Surrogate-model predictions for possibly hypothetical materials (not simulated directly).

Within ML-HSE06+D3, Cr4InNiS8 (space group F-43m) is found to have a magnetic moment of 0.188 μB/atom.
Within ML-r2SCAN, Mg2Rh3Mo (space group P4/mmm) is found to have a magnetic moment of 0.000 μB/atom.
Within ML-r2SCAN, Ru3Pd4CoTa24 (space group I4/mmm) is found to have a magnetic moment of 0.001 μB/atom.
Within ML-r2SCAN+rVV10, Li5Ba12C7O18 (space group P2) is found to have a magnetic moment of 0.001 μB/atom.
Within ML-r2SCAN, MnPr2S2Se2 (space group Cmc2_1) (remark: 4f moments left out) is found to have a magnetic moment of 0.000 μB/atom.
VZnO3 (space group P-1) was studied in ML-r2SCAN+rVV10, where its magnetic moment equals 0.185 μB/atom.
CdPd (space group P3_121) was studied in ML-r2SCAN+rVV10, where its magnetic moment equals 0.000 μB/atom.
Sn3Te2S2 (space group C2/m) was studied in ML-r2SCAN+rVV10, where its magnetic moment equals 0.000 μB/atom.
Within ML-r2SCANh, Li3YAs2 (space group P-3m1) is found to have a magnetic moment of 0.000 μB/atom.
Within ML-HSE06, Al17Mg6NaTe32 (space group P-4) is found to have a magnetic moment of 0.000 μB/atom.
Within ML-r2SCAN+rVV10, AuAg2Tl6O6 (space group I4/mmm) is found to have a magnetic moment of 0.000 μB/atom.
Within ML-r2SCAN+rVV10, C4O4Te (space group P212121) is found to have a magnetic moment of 0.000 μB/atom.